Estimates, from a fitted model

# ML-estimated Knoop hardness [GPa]; ML-estimated average atomic volume [Å³ per atom]; ML-estimated elastic modulus [GPa]; ML-estimated bulk modulus [GPa]; ML-estimated melting point [kelvins]
KYbO2 (I4_1/amd): 4.79 15.3 126 90 2084
Br0.04B12.96N2: 35.7 7.2 454 210 2219
Ag2As2PbO7: 2.32 14.2 56 60 1007
Y3B2: 3.98 21 90 70 1583
BInMo: 6.8 14.0 240 180 1707
Dy3Al5O12: 15.4 10.8 275 190 2236
Ga0.1B0.9 (R-3m): 30.7 8.2 362 180 1806
BiTb2NbO7: 6.2 13.7 156 130 1887
ordered NiSe0.25S0.75: 1.78 14.4 121 110 1302
Ti0.8W0.2C: 33.5 10.3 502 270 3234
CoBAu: 7.0 11.2 184 210 1330
Al2MoGe4: 6.1 16.8 176 110 1220
MgNSi: 9.5 13.3 180 110 1585
In2W4O15: 4.42 18.0 53 37 1289
W7Fe6: 15.1 13.4 320 300 2069
Ge3As4: 4.64 23 73 47 878